# Predictions of a model fitted to DFT

Al1 H6 K2 Li1 (R-3m), neodymium-for-potassium substitution
functional: ML-DD-RSH-CAM
remark: further charges may be stable; 4f levels left out
ε(+/0) − Ev: 4.27 eV

Mg1 O4 Te1 (Cmcm), magnesium self-interstitial
functional: ML-r2SCAN with HSE06 band edges
remark: further charges may be stable
ε(+/0) − Ev: 3.06 eV

Ba2 Hf1 O4 (I4/mmm), fluorine-for-oxygen substitution
functional: ML-HSE06
remark: further charges may be stable
ε(+/0) − Ev: 4.92 eV

maricite-type AgMgVO4, tellurium-for-oxygen substitution
functional: ML-HSE06
remark: further charges may be stable
ε(+/0) − Ev: 1.38 eV

MgHgZn2Se4 (I-42m), Nd on Zn's site
functional: ML-HSE06
remark: further charges may be stable; 4f levels left out
ε(+/0) − Ev: 1.96 eV

Ba1 Bi1 K1 (Pnma), hydrogen at an interstitial site
functional: ML-HSE06
remark: further charges may be stable
ε(+/0) − Ev: 0.59 eV

O4 Ti1 Zr1 (Cmmm), vacancy on the titanium sublattice
functional: ML-r2SCAN with HSE06 band edges
remark: further charges may be stable
ε(+/0) − Ev: 0.95 eV

Ga1 N3 Sr3 (P6_3/m), vacancy on the nitrogen sublattice
functional: ML-DD-RSH-CAM
remark: further charges may be stable
ε(+/0) − Ev: 1.68 eV

Tm3B5O12 (Pmna), C on O's site
functional: ML-HSE06
remark: further charges may be stable; 4f levels left out
ε(+/0) − Ev: 2.58 eV

Ba4Co2O7 (P21/c), La on Ba's site
functional: ML-HSE06
remark: further charges may be stable
ε(+/0) − Ev: 2.46 eV

sulvanite-type Cu3VSe4, fluorine-for-selenium substitution
functional: ML-HSE06
remark: further charges may be stable
ε(+/0) − Ev: 0.21 eV

Li2 Mg2 O12 S3 (Pbcn), copper-for-magnesium substitution
functional: ML-r2SCAN with HSE06 band edges
remark: further charges may be stable
ε(+/0) − Ev: 0.66 eV

Pt3 S8 Ta2 (Pbam), vacancy on the tantalum sublattice
functional: ML-r2SCAN with HSE06 band edges
remark: further charges may be stable
ε(+/0) − Ev: 0.45 eV

As2 Ba1 Cd1 Zn1 (Cmme), arsenic-on-barium antisite defect
functional: ML-r2SCAN+rVV10 with HSE06 band edges
remark: further charges may be stable
ε(+/0) − Ev: 0.24 eV

Ge(SeO3)2 (Pa-3), Br on O's site
functional: ML-r2SCAN with HSE06 band edges
remark: further charges may be stable
ε(+/0) − Ev: 2.91 eV

Ba21 S14 Se3 Te7 Th1 (P-1), nickel-for-barium substitution
functional: ML-r2SCAN with HSE06 band edges
remark: further charges may be stable
ε(+/0) − Ev: 0.35 eV

Ga5 Lu3 O12 (Ia-3d), nitrogen-for-oxygen substitution
functional: ML-HSE06
remark: further charges may be stable
ε(+/0) − Ev: 1.83 eV

cuprite (Cu2O), nickel-for-copper substitution
functional: ML-DD-RSH-CAM
remark: further charges may be stable
ε(+/0) − Ev: 1.19 eV

Li8 O24 Pa7 Ta1 (R3), vacancy on the oxygen sublattice
functional: ML-DD-RSH-CAM
remark: further charges may be stable
ε(+/0) − Ev: 5.23 eV

Nd1 O4 Ta1 (P2_1/c), vacancy on the oxygen sublattice
functional: ML-DD-RSH-CAM
remark: further charges may be stable; 4f levels left out
ε(+/0) − Ev: 5.06 eV

Au1 Ca2 Sb1 (Fm-3m), tellurium-for-antimony substitution
functional: ML-HSE06
remark: further charges may be stable
ε(+/0) − Ev: 0.32 eV

Eu1 Mo1 O4 (I4_1/a), vacancy on the oxygen sublattice
functional: ML-DD-RSH-CAM
remark: further charges may be stable
ε(+/0) − Ev: 1.85 eV

Pt1 S1 (P4_2/mmc), hydrogen at an interstitial site
functional: ML-r2SCAN with HSE06 band edges
remark: further charges may be stable
ε(+/0) − Ev: 1.61 eV

Be3 Te4 Zn1 (P-43m), chromium-for-zinc substitution
functional: ML-HSE06
remark: further charges may be stable
ε(+/0) − Ev: 0.09 eV

PdF4 (Fdd2), interstitial F
functional: ML-r2SCAN with HSE06 band edges
remark: further charges may be stable
ε(+/0) − Ev: 0.84 eV

Ba1 Pt2 S3 (P4_12_12), lanthanum-for-barium substitution
functional: ML-HSE06
remark: further charges may be stable
ε(+/0) − Ev: 2.06 eV

Ag2 B1 Ga1 S4 (Cc), vacancy on the boron sublattice
functional: ML-r2SCAN with HSE06 band edges
remark: further charges may be stable
ε(+/0) − Ev: 0.56 eV

As1 Cs1 Rb2 (Fm-3m), arsenic-on-cesium antisite defect
functional: ML-r2SCAN+rVV10 with HSE06 band edges
remark: further charges may be stable
ε(+/0) − Ev: 0.37 eV

Hf7 O16 Ti1 (P1), bromine-for-oxygen substitution
functional: ML-HSE06
remark: further charges may be stable
ε(+/0) − Ev: 3.70 eV

Li4TbDy3S8 (R-3m), S vacancy
functional: ML-HSE06
remark: further charges may be stable; 4f levels left out
ε(+/0) − Ev: 2.73 eV

Mn1 O4 Zn2 (I-42d), oxygen self-interstitial
functional: ML-HSE06
remark: further charges may be stable
ε(+/0) − Ev: 0.86 eV

Bi1 Ga1 O8 V2 (P-3), vacancy on the oxygen sublattice
functional: ML-HSE06
remark: further charges may be stable
ε(+/0) − Ev: 3.68 eV